compound  theory  remark  work of separation [J/m²]
cubic scandium arsenide (100) on cubic zirconium nitride (100)  ML-r2SCAN+rVV10  this method failed a lab check  1.39
face-centered cubic silver(100) on trigonal lanthanum oxysulfide (0001)  ML-r2SCAN+rVV10  this method failed a lab check  0.78
cubic boron nitride (110) on hexagonal silicon nitride (0001)  ML-r2SCAN+rVV10  this method failed a lab check  2.31
cubic hafnium carbide (100) on orthorhombic Ag2BaSnSe4(010)  ML-r2SCAN+rVV10  this method failed a lab check  0.69